Estimates for ideal, clean interfaces

cubic DyH2(111)/cubic Ti2C(100) interface; estimated r²SCAN+rVV10; ideal work of separation (W_sep) 2.11 J/m2
hexagonal PdTe(10-10)/CsCl-type TbZn(110) interface; estimated r²SCAN+rVV10; ideal work of separation (W_sep) 2.11 J/m2
cubic Sc3InN(110)/rhombohedral CaCN2(01-12) interface; estimated r²SCAN+rVV10 (remark: this method failed a lab check: work of separation); ideal work of separation (W_sep) 1.26 J/m2
hcp Tl(0001)/B27-TiB(101) interface; estimated r²SCAN+rVV10; ideal work of separation (W_sep) 2.24 J/m2
tetragonal NbTe4(100)/trigonal BaMg2Bi2(10-11) interface; estimated r²SCAN+rVV10 (remark: this method failed a lab check: work of separation); ideal work of separation (W_sep) 0.48 J/m2
P6222 NbGe2(0001) on P4/nmm AcOCl(001); estimated r²SCAN+rVV10 (remark: this method failed a lab check: work of separation); ideal work of separation (W_sep) 0.78 J/m2
L12 Ni3Si(110)/orthorhombic Cu2GeTe3(010) interface; estimated r²SCAN+rVV10; ideal work of separation (W_sep) 2.42 J/m2
TaN(10-11) [P-62m]/monoclinic LaTaO4(100) interface; estimated r²SCAN+rVV10 (remark: this method failed a lab check: work of separation); ideal work of separation (W_sep) 1.56 J/m2
hexagonal WSe2(0001)/4H SiC(10-10) interface; estimated r²SCAN+rVV10; ideal work of separation (W_sep) 0.51 J/m2
cubic LaSn3(110)/orthorhombic ZrGeTe4(010) interface; estimated r²SCAN+rVV10 (remark: this method failed a lab check: work of separation); ideal work of separation (W_sep) 0.67 J/m2
chalcopyrite CaGeN2(110)/rhombohedral BaTiF6(01-12) interface; estimated r²SCAN+rVV10; ideal work of separation (W_sep) 0.81 J/m2
Fm-3m ThGe(100) on Fdd2 Sr3As4(110); estimated r²SCAN+rVV10 (remark: this method failed a lab check: work of separation); ideal work of separation (W_sep) 1.11 J/m2
cubic RhSi(100)/hexagonal Zr(10-10) interface; estimated r²SCAN+rVV10; ideal work of separation (W_sep) 3.88 J/m2
Cmcm ZrSi(010) on P4/nmm SnO(001); estimated r²SCAN+rVV10 (remark: this method failed a lab check: work of separation); ideal work of separation (W_sep) 1.36 J/m2
Cmcm CaAg(111) on Im-3m W(110); estimated r²SCAN+rVV10; ideal work of separation (W_sep) 2.48 J/m2
I41/amd Mo2N(101) on Pnma Cr3C2(001); estimated r²SCAN+rVV10; ideal work of separation (W_sep) 5.07 J/m2